Estimates for ideal, clean interfaces

Q: What does ML-predicted r²SCAN+rVV10 give for P6/mmm ZrB2(10-11) on C2/m NbAs2(001)?
A: The work per unit area to separate the interface into two free surfaces is 3.12 J/m².

Task: estimate the ML-predicted r²SCAN+rVV10 result for YAg(110) (Pm3̄m)/nickel monosilicide (111) (Pnma).
Answer: work per unit area to separate the interface into two free surfaces 2.89 J/m²

Q: What does ML-predicted r²SCAN+rVV10 give for Fm-3m Al(111) on Cmcm LaRh(111)?
A: The work per unit area to separate the interface into two free surfaces is 2.39 J/m².

Q: What does ML-predicted r²SCAN+rVV10 give for zirconium diboride (112̄0) (P6/mmm)/molybdenum digermanide (101) (Pnma)?
A: The work per unit area to separate the interface into two free surfaces is 3.81 J/m².

Q: What does ML-predicted r²SCAN+rVV10 give for Im-3m Li(110) on P42/mnm Ti2N(111)?
A: The work per unit area to separate the interface into two free surfaces is 1.95 J/m².

Task: estimate the ML-predicted r²SCAN+rVV10 result for NbIr₃(100) (Pm3̄m)/niobium monoxide (100) (Pm3̄m).
Answer: work per unit area to separate the interface into two free surfaces 5.42 J/m²

Task: estimate the ML-predicted r²SCAN+rVV10 result for I4/mmm Pa(101) on I4/mmm Ca2ZnN2(001) (remark: this method failed a lab check: work of separation).
Answer: work per unit area to separate the interface into two free surfaces 3.16 J/m²

Q: What does ML-predicted r²SCAN+rVV10 give for Cu₆Sn₅(001) (C2/c)/Mn₃Ga(001) (I4/mmm)?
A: The work per unit area to separate the interface into two free surfaces is 2.69 J/m².

Q: What does ML-predicted r²SCAN+rVV10 give for Pm-3m RuAl(100) on C2/c Ta6S(100)?
A: The work per unit area to separate the interface into two free surfaces is 5.59 J/m².

Q: What does ML-predicted r²SCAN+rVV10 give for PtAl(111) (P2₁3)/tin(110) (I4₁/amd)?
A: The work per unit area to separate the interface into two free surfaces is 2.42 J/m².

Q: What does ML-predicted r²SCAN+rVV10 give for Pnma Ir3Si4(100) on P6/mmm LaGa2(0001)?
A: The work per unit area to separate the interface into two free surfaces is 3.02 J/m².

Task: estimate the ML-predicted r²SCAN+rVV10 result for Pm(0001) (P6₃/mmc)/dysprosium(0001) (P6₃/mmc).
Answer: work per unit area to separate the interface into two free surfaces 2.25 J/m²

Q: What does ML-predicted r²SCAN+rVV10 give for Fm-3m Au(111) on Pnma ThS2(001) (remark: this method failed a lab check: work of separation)?
A: The work per unit area to separate the interface into two free surfaces is 1.02 J/m².

Q: What does ML-predicted r²SCAN+rVV10 give for magnesium metavanadate (101̄) (C2/m)/boron nitride (110) (F4̄3m)?
A: The work per unit area to separate the interface into two free surfaces is 0.93 J/m².

Task: estimate the ML-predicted r²SCAN+rVV10 result for Nb₄O₅(100) (P4₂/nmc)/Mo₃Ge(100) (Pm3̄n).
Answer: work per unit area to separate the interface into two free surfaces 4.32 J/m²

Q: What does ML-predicted r²SCAN+rVV10 give for titanium diboride (101̄2) (P6/mmm)/gallium antimonide (100) (F4̄3m) (remark: this method failed a lab check: work of separation)?
A: The work per unit area to separate the interface into two free surfaces is 2.69 J/m².